Compound & Space group & Theory & Electrical resistivity at 300 K [μΩ cm] \\
\hline
cubic AgCu$_4$Tb & F$\bar{4}$3m & ML-DFT-r2SCAN & 27.2 \\
Ba4Zn3Si5 & P-6m2 & ML-DFT-r2SCAN & 64 \\
GdBe13 & Fm-3c & ML-DFT-r2SCAN & 15.2 \\
monoclinic Y$_4$CaN$_4$ & P2/m & ML-DFT-r2SCAN & 28.3 \\
YCu2Zn5 & Immm & ML-DFT-r2SCAN & 12.7 \\
rhombohedral SnPt$_3$Rh$_6$ & R$\bar{3}$m & ML-DFT-r2SCAN & 27.1 \\
tetragonal Ru$_5$Nb$_3$B$_2$ & P4/mbm & ML-DFT-r2SCAN & 79 \\
hexagonal InCuGd & P$\bar{6}$2m & ML-DFT-PBEsol & 39.8 \\